Compound; Space group; Functional; Reflectance (450 nm) [%]
MnAl₃; No. 194; ML-DFT-r2SCAN; 57.9
CaYPt₄Sr₂; No. 38; ML-DFT-r2SCAN; 44.5
Ba2PdSi3; I-43m; ML-DFT-r2SCAN; 37.3
Pd3Mg3Al2; P-62m; ML-DFT-r2SCAN; 57.8
Y₂GeP; No. 63; ML-DFT-r2SCAN; 39.7
Y₃MgRhFe₂Sn₂; No. 38; ML-DFT-r2SCAN; 48.0
Ca₄Y₂Zn₃; No. 12; ML-DFT-r2SCAN; 50.3
TaNi4Ir; F-43m; ML-DFT-r2SCAN; 58.0
Mo₅Ni; No. 83; ML-DFT-r2SCAN; 60.1
MoVCP; No. 186; ML-DFT-r2SCAN; 48.7
LaMnN₂; No. 59; ML-DFT-r2SCAN; 31.7
Sr₂Ca₆Ru; No. 225; ML-DFT-r2SCAN; 54.8
SmAuSb₂; No. 64; ML-DFT-r2SCAN; 53.9
Zr₂IrAl; No. 11; ML-DFT-r2SCAN; 47.4
MgMoB₄; No. 191; ML-DFT-r2SCAN; 43.1
SrEuCr₄As₄; No. 166; ML-DFT-r2SCAN; 36.2
HfFeZnGe₂; No. 119; ML-DFT-r2SCAN; 48.4
HfPd6Ge; P4/mmm; ML-DFT-r2SCAN; 60.2
TiTa₅W₂; No. 139; ML-DFT-r2SCAN; 47.8
Zn₂BAs₂; No. 164; ML-DFT-r2SCAN; 41.8
La2Mg3Ta4Fe18Pt6; Pnma; ML-DFT-r2SCAN; 52.5
Mg₃Ni₄Ga₂; No. 12; ML-DFT-r2SCAN; 47.2
La₂SbP; No. 166; ML-DFT-r2SCAN; 35.0
Y₄Mg₃Zr₁₂Ru₁₅; No. 69; ML-DFT-r2SCAN; 48.0